Machine-learning estimates, not calculations

{"compound": "TbZn(110) [Pm-3m] with a Ta6S(10-1) [C2/c] overlayer", "method": "ML-predicted r²SCAN+rVV10", "work per unit area to separate the interface into two free surfaces [J/m²]": 3}
{"compound": "Ti2GaC(0001) [P6_3/mmc] with a HfMo2(110) [Fd-3m] overlayer", "method": "ML-predicted r²SCAN+rVV10", "work per unit area to separate the interface into two free surfaces [J/m²]": 4.1}
{"compound": "Mo2GaC(10-10) [P6_3/mmc] with a Ni5Ge3(100) [C2] overlayer", "method": "ML-predicted r²SCAN+rVV10", "work per unit area to separate the interface into two free surfaces [J/m²]": 2.7}
{"compound": "Ca-terminated CaZrO3(010) with a Cu(001) overlayer", "method": "ML-predicted r²SCAN+rVV10", "remark": "this method failed a lab check: a work of adhesion's change between two substrates", "reversible work per unit area to separate the interface into two free surfaces [J/m²]": 1.1}